Surrogate-model predictions

{"compound": "4H-SiC", "system": "Cl_C substitution paired with titanium at a silicon site", "method": "ML-predicted HSE06", "remark": "shallow levels aren't counted", "energy of the +2/+1 transition above the valence band top [eV]": 2.09}
{"compound": "zinc-blende GaAs", "space_group": "F-43m", "system": "Sn on the Ga sublattice immediately neighbouring the As-on-Ga substitution", "method": "ML-predicted HSE06", "remark": "shallow levels aren't counted", "transition level for +3/+2 relative to the VBM [eV]": 0.16}
{"compound": "monoclinic HfO2", "system": "Fe on the Hf site next to Sn in place of one Hf atom", "method": "ML-predicted HSE06", "remark": "shallow levels aren't counted", "energy of the 0/-1 transition above the valence band top [eV]": 1.14}
{"compound": "hexagonal gallium nitride", "system": "complex formed by a Ni interstitial defect and a vanadium interstitial defect", "method": "surrogate DFT-HSE06", "remark": "shallow levels aren't counted", "transition level above valence band (+4/+3) [eV]": 0.22}